Formula; Symmetry; System; Theory; Solution energy relative to the elemental solute [eV]
Ag; -; dilute Sc impurity; ML-r2SCAN; -0.50
Pd; P6_3/mmc, hexagonal; dilute Si impurity; ML-r2SCAN; -1.85
Sn; Fd-3m; dilute As solute; ML-r2SCAN; 0.19
C; P6_3/mmc, hexagonal; dilute substitutional S impurity; ML-r2SCAN+rVV10; 2.64